Estimates for ideal, clean interfaces

Pm-3m TiIr3(110) on I-42m Cu2ZnGeS4(001)
functional: estimated r²SCAN+rVV10
remark: this method failed a lab check: work of separation
work of separation per unit area: 2.31 J m⁻²

P6<sub>3</sub>/mmc NbSe<sub>2</sub> (0001)/P-62m CaAgAs (0001) junction
functional: estimated r²SCAN+rVV10
remark: this method failed a lab check: work of separation
work of separation per unit area: 0.92 J m⁻²

TiAl (101) coating on SnO2-terminated cubic perovskite-type BaSnO<sub>3</sub> (001)
functional: estimated r²SCAN+rVV10
remark: this method failed a lab check: a work of adhesion's change between two substrates
interface separation energy: 3.13 J m⁻²

Pa-3 MgSe<sub>2</sub> (100)/P4/nmm NdOCl (001) junction
functional: estimated r²SCAN+rVV10
work of separation per unit area: 0.35 J m⁻²